{"compound": "TiGe2 on 3C-SiC(110)", "method": "ML-r²SCAN with HSE06 band edges", "remark": "this method failed a lab check", "n-type Schottky barrier [eV]": 0.45}
{"compound": "V12Rh3Ir", "space_group": "Pmmm", "system": "(011) surface", "method": "ML-r²SCAN", "workfunction [eV]": 4.08}
{"compound": "monolayer MoSi2N4 on Sn(100)", "method": "ML-r²SCAN+rVV10 with HSE06 band edges", "remark": "this method failed a lab check", "n-type Schottky barrier [eV]": 0.44}
{"compound": "amorphous Si85Y10Ta5 oxynitride with 29% N", "method": "ML-r²SCAN", "remark": "a learned potential made the glass", "form. energy [eV per atom]": -2.36}
{"compound": "Ni2Ga2O5", "space_group": "P21/m, #11", "system": "(102) surface plane, from the bulk band edges", "method": "ML-r²SCAN+U", "IP [eV]": 5.84}
{"compound": "stack of two Bi3S4 monolayers", "method": "ML-r²SCAN+rVV10", "remark": "this method failed a lab check", "separation energy per unit area [J m⁻²]": 0.317}
{"compound": "melt-quenched amorphous Al0.55Sr0.3Si0.15O1.42", "method": "ML-HSE06", "remark": "a learned potential made the glass", "estimated gap with tail states [eV]": 5.08}
{"compound": "Pt6SiSb", "space_group": "P4/mmm, #123", "method": "ML-r²SCAN", "bulk elastic modulus [GPa]": 220}
{"compound": "amorphous La48Hf29Al18Ba5 oxide", "method": "ML-r²SCAN", "remark": "a learned potential made the glass", "static relative permittivity εr": 20.0}
{"compound": "Fe4CoPtB2", "space_group": "I4/mcm, #140", "system": "(001) surface plane", "method": "an ML model of the study of adsorption in HSE06 (starting from r²SCAN's structures)", "adsorption energy E_ads of O at the HSE06 level [eV]": -0.25}
{"compound": "Er3Ru4Si12", "space_group": "Cmce, #64", "method": "ML-r²SCAN", "plasma frequency ωp [eV]": 1.78}
{"compound": "bilayer Re3Se4Br", "method": "ML-r²SCAN+rVV10", "remark": "this method failed a lab check", "separation energy per unit area [J m⁻²]": 0.334}